an ML model of the study of adsorption in HSE06+D4 (starting from r²SCAN+rVV10's structures) gives the AsBi3S6(10-2) surface (P21/m) an E_ads of CO (HSE06+D4) of -0.1 eV.
an ML model of the study of adsorption in HSE06 (starting from r²SCAN's structures) predicts that the AsCLa3(110) surface (Cmcm) has a HSE06 ΔE_ads(H) of -1.0 eV.
ML-DFT-r2SCAN gives the Fe3Mn6NbTa2(100) surface (P4/mmm) a r²SCAN ΔE_ads(F) of -2.0 eV.
ML-DFT-r2SCAN gives the B3Ni12P(323) surface (P1) a DFT-r2SCAN NH3 adsorption energy of -1.2 eV.
ML-DFT-r2SCAN predicts that the Cu3Pd5(001) surface (P4/mmm) has a r²SCAN ΔE_ads(H) of -0.5 eV.
an ML model of the study of adsorption in HSE06+D4 (starting from r²SCAN's structures) predicts that the (001) surface of LaPd5Si (P4/mmm) has a ΔE_ads of C (HSE06-D4) of 2.6 eV.
an ML model of the study of adsorption in HSE06+D4 (starting from r²SCAN's structures) gives the InIr5Ni3Tm2(41-50) surface (R3) an E_ads of H2O (HSE06+D4) of -1.1 eV.
ML-RPBE gives the (010) surface of MnB2 (Pnma) an OH adsorption energy using the revised PBE functional of Hammer, Hansen and Nørskov of -0.6 eV.
ML-RPBE predicts that the Ca2PtZn5(041) surface (Cmcm) has a CO adsorption energy using the revised PBE functional of Hammer, Hansen and Nørskov of -0.7 eV.
ML-RPBE gives the Ga16Ru7Zr6(331) surface (Fm-3m) a RPBE adsorption energy of H of -0.9 eV.
ML-RPBE gives the CNb3Rh(011) surface (Cmcm) an OH adsorption energy using the revised PBE functional of Hammer, Hansen and Nørskov of -1.7 eV.
ML-RPBE gives the Cu3Mo5(213) surface (I4/mcm) a RPBE adsorption energy of O of -1.5 eV.
an ML model of the study of adsorption in HSE06 (starting from r²SCAN's structures) predicts that the Al3SiU2(10-17) surface (R-3m) has a HSE06 ΔE_ads(H) of -0.5 eV.
ML-DFT-r2SCAN gives the Fe2Ir3(01-15) surface (R-3m) a r²SCAN ΔE_ads(H) of -0.7 eV.
ML-RPBE gives the ordered FeAs0.25P0.75(001) surface (Pm) a RPBE adsorption energy of O of 0.2 eV.
ML-RPBE gives the Fe2NiP(101) surface (Pnma) a RPBE adsorption energy of O of -0.2 eV.